Approximate values from a learned model for known or invented materials (not simulated directly).

LiSrTaO4 in P2_1/m, monoclinic / ML-r²SCAN+U shifted to the HSE06 gap / birefringence at long wavelengths 0.046
RbZnAlF6 in Pnma, orthorhombic / ML-r²SCAN+rVV10 / predicted least direct gap 6.15 eV
C12H20N6O8S2Zn in C2/m, monoclinic, at 300 kelvin / ML-DFT (r2SCAN) / tunnelling percent of conductivity 27.5
ScTa2Ga4 in I4/mmm, tetragonal / ML-DFT (r2SCAN) / elastic constant (C12) 123 GPa
CaCoAs in P-62m, hexagonal / ML-DFT (r2SCAN) / reflectance (550 nm) 43.9 %
BaB2 in Cmmm, orthorhombic / ML-DFT (r2SCAN) / cohesive energy 4.93 eV/atom
NaSb3F10 in P63 / ML-DFT (r2SCAN) / cohesive energy 3.82 eV/atom
FePdS3 in P2_1/c, monoclinic, neutral V(Fe), Fe-rich limit / ML-DFT (r2SCAN) / change of net moment 2.94 μB
BaAg3Ga in Imma, orthorhombic / ML-DFT (r2SCAN) / longitudinal sound speed 3.27 km/s
LiLuOSe in P4/nmm, tetragonal / ML-r²SCAN shifted to the HSE06 gap / onset of direct absorption at 1 per μm 4.12 eV
TiNi2Al5 in I4/mmm / ML-DFT (r2SCAN) / Young's modulus 233 GPa
LaPdGa in I4_1md, tetragonal / ML-r²SCAN+rVV10 / resistivity times mean free path along best axis 22.4 ×10⁻¹⁶ Ω m²
Sc2ZrS5 in Cmcm, orthorhombic / ML-r²SCAN+rVV10 shifted to the HSE06 gap / efficiency of an ideal solar cell 0.5 μm thick by direct absorption 8.8 %
VIr4Zn3 in R-3m, rhombohedral / ML-DFT (r2SCAN) / interband ε2 (5 eV) 7.95
YSc3Te6 in P21/m / ML-r²SCAN+rVV10 / formation energy with spin-orbit coupling -1.48 eV/atom
Pb2VOF6 in C2/c, monoclinic / ML-r²SCAN+U / lead of parallel spins over the best other order -1 meV per magnetic atom
Tl(0001) on Li2O(110) / ML-r²SCAN+rVV10 (remark: this method failed a lab check) / work of adhesion (at most twice the metal's surface energy) 0.56 J/m²
Na2GeAs2 in Ibam, (100) surface / ML-r²SCAN+rVV10 / tensile surface stress averaged over directions 0.22 N/m
cubic SrTl(110)/cubic GaAs(110) interface / ML-r²SCAN+rVV10 with HSE06 band edges (remark: this method failed a lab check) / hole barrier 0.59 eV
Ca2ZnTiO6 in P1, triclinic / ML-hybrid DFT (HSE06) / refractive index 2.01
Si3Ta6Cr2 in C2/m, monoclinic / ML-DFT (r2SCAN) / lowest plasma frequency 1.91 eV
La4Ni8Sn4Sb3P in P4/nmm, tetragonal / ML-DFT (r2SCAN) (remark: probably metallic, and in good metals electrons carry most of the heat) / minimum lattice thermal conductivity 0.700 W/(m K)
Rh3Ga2Mg in P4/mmm, tetragonal / ML-DFT (r2SCAN) / Poisson ratio 0.281
Ca8SrPt6 in R-3 / ML-DFT (r2SCAN) / daylight through a 10 nm film 42.3 %